# Output of a DFT surrogate for materials that may not exist (not first-principles results)

Cmcm ZrSi2(010) on P-1 HfZrO4(001) [baddeleyite (001)] by ML-r2SCAN+rVV10 with HSE06 band edges (remark: this method failed a lab check) => Schottky barrier to the conduction band 1.04 eV
P6/mmm TaB2(10-12) on Fm-3m HfO2(110), fit 4 by ML-r2SCAN+rVV10 with HSE06 band edges (remark: this method failed a lab check) => Schottky barrier to the conduction band 1.52 eV
Ni(100) [Fm-3m]/TlF(100) [Pbcm] by ML-r2SCAN+rVV10 with HSE06 band edges (remark: this method failed a lab check) => Schottky barrier to the conduction band 0.92 eV
LaMg(110) [Pm-3m]/AlSb(110) [F-43m], fit 3 by ML-r2SCAN+rVV10 with HSE06 band edges (remark: this method failed a lab check) => Schottky barrier to the conduction band 0.77 eV
P63/mmc Pt2B(0001) on Fd-3m CoAl2O4(110) by ML-r2SCAN+rVV10 with HSE06 band edges (remark: this method failed a lab check) => Schottky barrier to the conduction band 3.07 eV
Ag3Sn(001) [Pmmn]/TiCoSb(110) [F-43m] by ML-r2SCAN+rVV10 with HSE06 band edges (remark: this method failed a lab check) => Schottky barrier to the conduction band 0.68 eV
RuAl(110) [Pm-3m]/B6As(10-11) [R-3m] by ML-r2SCAN+rVV10 with HSE06 band edges (remark: this method failed a lab check) => Schottky barrier to the conduction band 1.55 eV
CoAl(110) [Pm-3m]/InS(010) [Pnnm], fit 2 by ML-r2SCAN+rVV10 with HSE06 band edges (remark: this method failed a lab check) => Schottky barrier to the conduction band 0.64 eV
BiTi8O7(010) [Cmmm]/ZrO2(100) [P4_2/nmc] by ML-r2SCAN+rVV10 with HSE06 band edges (remark: this method failed a lab check) => Schottky barrier to the conduction band 1.12 eV
TiSi2(010) [Cmcm]/BeO2H2(101) [P2_12_12_1] by ML-r2SCAN+rVV10 with HSE06 band edges (remark: this method failed a lab check) => Schottky barrier to the conduction band 1.84 eV
Im-3m Mo(111) on P63/mmc InGaO3(0001) by ML-r2SCAN+rVV10 with HSE06 band edges (remark: this method failed a lab check) => Schottky barrier to the conduction band -0.14 eV
Mg(0001) [P6_3/mmc]/AgGaSe2(110) [I-42d] by ML-r2SCAN+rVV10 with HSE06 band edges (remark: this method failed a lab check) => Schottky barrier to the conduction band 0.02 eV
P42/mnm RuO2(100) on C2/c Ta2O5(110) by ML-r2SCAN+rVV10 with HSE06 band edges (remark: this method failed a lab check) => Schottky barrier to the conduction band 2.78 eV
CoGa3(100) [P4_2/mnm]/InN(11-20) [P6_3mc] by ML-r2SCAN+rVV10 with HSE06 band edges (remark: this method failed a lab check) => Schottky barrier to the conduction band -0.74 eV
ErMg(111) [Pm-3m]/BeSiN2(010) [Pna2_1] by ML-r2SCAN+rVV10 with HSE06 band edges (remark: this method failed a lab check; 4f levels left out) => Schottky barrier to the conduction band 3.07 eV
Th(100) [Fm-3m]/ScVO4(101) [I4_1/amd], fit 2 by ML-r2SCAN+rVV10 with HSE06 band edges (remark: this method failed a lab check) => Schottky barrier to the conduction band 0.26 eV
Fe2B(101) [I4/mcm]/GaSb(100) [F-43m] by ML-r2SCAN+rVV10 with HSE06 band edges (remark: this method failed a lab check) => Schottky barrier to the conduction band 0.58 eV
YMg(100) [Pm-3m]/Bi4Te3(01-15) [R-3m] by ML-r2SCAN+rVV10 with HSE06 band edges (remark: this method failed a lab check) => Schottky barrier to the conduction band 0.00 eV
P-6m2 ZrTe(11-20) on P2/c LuTaO4(010) by ML-r2SCAN+rVV10 with HSE06 band edges (remark: this method failed a lab check) => Schottky barrier to the conduction band 0.66 eV
I4/mmm TiAl3(101) on I-42d CdSnP2(110) by ML-r2SCAN+rVV10 with HSE06 band edges (remark: this method failed a lab check) => Schottky barrier to the conduction band 0.27 eV
NbGa3(101) [I4/mmm]/Bi2O2Se(101) [I4/mmm], fit 4 by ML-r2SCAN+rVV10 with HSE06 band edges (remark: this method failed a lab check) => Schottky barrier to the conduction band -0.55 eV
Ca(110) [Fm-3m]/Al4C3(0001) [R-3m] by ML-r2SCAN+rVV10 with HSE06 band edges (remark: this method failed a lab check) => Schottky barrier to the conduction band 0.34 eV
YSi2(11-20) [P6/mmm]/Bi2O2S(021) [Pnnm] by ML-r2SCAN+rVV10 with HSE06 band edges (remark: this method failed a lab check) => Schottky barrier to the conduction band -0.57 eV
ThSe(100) [Fm-3m]/Cu2HgSiSe4(010) [Pmn2_1] by ML-r2SCAN+rVV10 with HSE06 band edges (remark: this method failed a lab check) => Schottky barrier to the conduction band 0.16 eV